According to ML-HSE06, monoclinic CaAs2Se4 in P2_1/c has an estimated E_g (direct) of 1.71 eV.
At the ML-r2SCAN+rVV10 level, trigonal Cu6NbVTe8 in P-3 shows an estimated E_g (direct) of 0.72 eV.
According to ML-HSE06, rhombohedral Ba2AlSe3 in R-3c has an estimated E_g (direct) of 2.62 eV.
At the ML-r2SCAN+rVV10 level, tetragonal Ba8Sb5Cl in I-4 shows an estimated E_g (direct) of 1.21 eV.
According to ML-r2SCAN, rhombohedral Lu3CuS5 in R-3 has an estimated E_g (direct) of 1.79 eV.
At the ML-rev-vdW-DF2 level, orthorhombic SeF in P2_12_12 shows an estimated E_g (direct) of 1.72 eV.
At the ML-PBE0 level, cubic KTcO4 in F-43m shows an estimated E_g (direct) of 5.94 eV.
According to ML-r2SCAN, triclinic MgTaAlCuO6 in P1 has an estimated E_g (direct) of 1.27 eV.